Estimates from a network trained on simulations for real and hypothetical materials:

ML-r2SCAN+U run on MnHfO3 (R3c), neutral O vacancy finished: change of the net moment by a vacancy = 0.00 μB
ML-DFT-HSE06 run on Zn2Mo3O8 (P63mc) finished: lead of parallel spins over the best other order = -9 meV per magnetic atom